Machine-learning estimates, not calculations

When cubic Si(100) with a trigonal AgScSe2(10-14) overlayer is calculated with ML-estimated r2SCAN+rVV10, the ideal work of separation (W_sep) is 1.8 J/m^2. When orthorhombic AlInN2(100) [wurtzite (11-20)] with a hexagonal Ti(10-10) overlayer is calculated with ML-estimated r2SCAN+rVV10 (remark: this method failed a lab check: work of separation), the ideal work of separation (W_sep) is 4.1 J/m^2.